| Formula | Space group | Case | Theory | Remark | Result |
|---|---|---|---|---|---|
| AlAuGd (101) surface | Pnma | - | ML-DFT-r2SCAN | - | work function φ 3.05 eV |
| Ag4TiTe4 | I-42m | - | ML-r²SCAN+rVV10 | - | formation enthalpy -0.25 eV atom⁻¹ |
| Zn2NiW (110) surface | F-43m | - | ML-RPBE | - | OH adsorption energy (RPBE) -0.82 eV |
| glassy (Ta2O5)0.553(Y2O3)0.202(SiO2)0.246 | - | - | ML-DFT-r2SCAN | a learned potential made the glass | predicted band gap including tail states 3.81 eV |
| SnTiO4 | I41md | interstitial Cu atom | ML-DD-RSH-CAM | further charges may be stable | donor level (+/0) above Ev 4.04 eV |
| Ca | P63/mmc | dilute Ge solute | ML-DFT-r2SCAN | - | enthalpy of dissolution of the solute from its elemental form -0.98 eV |
| GeS | Pnma | Al atom occupying a Ge lattice site | ML-DD-RSH-CAM | further charges may be stable | acceptor level (0/−) above Ev 1.08 eV |
| ScNi | Pm-3m | (110) surface | ML-RPBE | - | H adsorption energy (RPBE) -0.63 eV |
| Hf3Si2/Ge(111) contact | - | - | ML-DFT-r2SCAN | - | interfacial energy 0.77 J/m^2 |
| W(110)/BaO(001) | - | - | ML-r²SCAN+rVV10 with HSE06 band edges | - | Schottky barrier height for electrons 0.45 eV |
| β-Al0.75In0.25GaO3/β-Al1.5In0.5O3 heterostructure, (001) orientation, at the in-plane lattice constant of β-Al0.75Ga1.25O3 | - | - | an ML model of a dielectric-dependent hybrid + SOC | this method failed a lab check | barrier height for electrons going from β-Al0.75In0.25GaO3 to β-Al1.5In0.5O3 0.34 eV |
| Hg3Nb13Hf2 (001) surface | Cmm2 | - | ML-DFT-r2SCAN | - | surface energy 0.95 J/m^2 |